Machine-learning estimates, not calculations

estimated r²SCAN+rVV10 gives a ThGe(100) (Fm-3m)/vanadium aluminum carbide (10-10) (P63/mmc) stack a work per unit area to separate the interface into two free surfaces of 1.76 J m⁻². estimated r²SCAN+rVV10 gives Im-3m W(111) on Fm-3m Ca(100) a work per unit area to separate the interface into two free surfaces of 2.53 J m⁻². estimated r²SCAN+rVV10 predicts that a diiridium phosphide (110) (Fm-3m)/lead titanate (100) (P4mm) stack (remark: this method failed a lab check: work of separation) has a work per unit area to separate the interface into two free surfaces of 1.21 J m⁻². estimated r²SCAN+rVV10 predicts that P-3m1 HfS2(0001) on R3m KNO3(11-20) has a work per unit area to separate the interface into two free surfaces of 0.24 J m⁻². estimated r²SCAN+rVV10 gives a niobium nitride (100) (Fm-3m)/copper(I) iodide (11-20) (P63mc) stack (remark: this method failed a lab check: work of separation) a work per unit area to separate the interface into two free surfaces of 0.84 J m⁻². estimated r²SCAN+rVV10 predicts that platinum(001) on B-terminated magnesium diboride (0001) (remark: this method has passed no lab check, and failed one on pairs that react) has a reversible work per unit area to separate the interface into two free surfaces of 4.9 J m⁻². estimated r²SCAN+rVV10 gives I-42d CaGeN2(110) on P41212 TeO2(110) a work per unit area to separate the interface into two free surfaces of 1.88 J m⁻². estimated r²SCAN+rVV10 predicts that platinum(111) on molybdenum dioxide (100) (remark: this method has passed no lab check, and failed one on pairs that react) has a reversible work per unit area to separate the interface into two free surfaces of 1.63 J m⁻². estimated r²SCAN+rVV10 gives a Ti5Te4(110) (I4/m)/tellurium(10-10) (P3121) stack (remark: this method failed a lab check: work of separation) a work per unit area to separate the interface into two free surfaces of 0.5 J m⁻². estimated r²SCAN+rVV10 gives P4/nmm NaMgAs(101) on Pm-3m RbGeI3(110) a work per unit area to separate the interface into two free surfaces of 0.25 J m⁻². estimated r²SCAN+rVV10 predicts that P6/mmm TaB2(0001) on R-3c LaAlO3(11-20) (remark: this method failed a lab check: work of separation) has a work per unit area to separate the interface into two free surfaces of 1.91 J m⁻². estimated r²SCAN+rVV10 gives a dirhodium phosphide (111) (Fm-3m)/aluminum(111) (Fm-3m) stack a work per unit area to separate the interface into two free surfaces of 3.02 J m⁻². estimated r²SCAN+rVV10 predicts that Cmcm TaB(001) on P-3m1 Ag2F(10-10) has a work per unit area to separate the interface into two free surfaces of 3.08 J m⁻². estimated r²SCAN+rVV10 gives a tantalum triselenide (10-2) (P21/m)/YNi2(110) (Fd-3m) stack a work per unit area to separate the interface into two free surfaces of 2.25 J m⁻². estimated r²SCAN+rVV10 predicts that a cesium azide (110) (I4/mcm)/barium trisulfide (100) (P-421m) stack has a work per unit area to separate the interface into two free surfaces of 0.17 J m⁻². estimated r²SCAN+rVV10 predicts that an aluminum(110) (Fm-3m)/yttrium monoselenide (100) (Fm-3m) stack has a work per unit area to separate the interface into two free surfaces of 1.14 J m⁻². estimated r²SCAN+rVV10 predicts that a vanadium(111) (Im-3m)/TaRu(111) (P4/mmm) stack has a work per unit area to separate the interface into two free surfaces of 5.36 J m⁻². estimated r²SCAN+rVV10 gives a TiRe(100) (Pm-3m)/LaPb3(100) (Pm-3m) stack a work per unit area to separate the interface into two free surfaces of 2.83 J m⁻². estimated r²SCAN+rVV10 gives a ZrPtGe(001) (Pnma)/zirconium silicate (100) (I41/amd) stack (remark: this method failed a lab check: work of separation) a work per unit area to separate the interface into two free surfaces of 1 J m⁻². estimated r²SCAN+rVV10 gives a NdPt2(100) (Fd-3m)/boron nitride (100) (F-43m) stack (remark: this method failed a lab check: work of separation) a work per unit area to separate the interface into two free surfaces of 3.04 J m⁻². estimated r²SCAN+rVV10 gives a HoRh(110) (Pm-3m)/calcium fluoride (111) (Fm-3m) stack (remark: this method failed a lab check: work of separation) a work per unit area to separate the interface into two free surfaces of 0.74 J m⁻². estimated r²SCAN+rVV10 gives an AuSn4(001) (Ccce)/YCuO2(10-10) (P63/mmc) stack (remark: this method failed a lab check: work of separation) a work per unit area to separate the interface into two free surfaces of 0.64 J m⁻². estimated r²SCAN+rVV10 gives Pm-3m NbIr3(110) on Fm-3m Cu(110) a work per unit area to separate the interface into two free surfaces of 4.16 J m⁻². estimated r²SCAN+rVV10 gives a Mo3B2(100) (P4/mbm)/zirconium silicate (110) (I41/amd) stack (remark: this method failed a lab check: work of separation) a work per unit area to separate the interface into two free surfaces of 1.41 J m⁻².